Estimates, from a fitted model

Columns: ML-estimated thermal conductivity λ [W/(m K)]; ML-estimated fusion temperature [K]; ML-estimated Debye characteristic temperature [kelvin]; ML-estimated highest zone-centre phonon frequency [cm⁻¹]
Rb2WC2 is 3.46 1142 160 1500
Al0.5B0.5N is 46.7 1915 1100 1100
Y4BeGeS5 is 3.38 1916 360 470
Cu2VS4 is 3.39 1028 270 480
K2Zn5P4 is 2.48 1253 320 320
Lu6FeP2 is 1.95 1733 240 270
Nb2.85Ta0.15Co1.005Se6 is 2.24 1505 270 300
Sr0.25ZrZn0.75O3 is 2.33 1967 520 750